ML-r2SCAN shifted to the HSE06 gap predicts that triclinic BaV3NS4 (P1) has a refractive index at long wavelengths of 3.24.

ML-r2SCAN predicts that rhombohedral Zr3Co2SbP (R-3m) has an absorption of a small sphere in water (700 to 1350 nm) of 4.83 μm²/μm³.

ML-r2SCAN predicts that tetragonal LaHfAl3Rh3O2 (P4/mmm) has a permittivity at 633 nm (ε2) of 13.0.

ML-r2SCAN predicts that monoclinic LaMg3Cu (P2_1/m) has an interband ε2 (2 eV) of 17.8.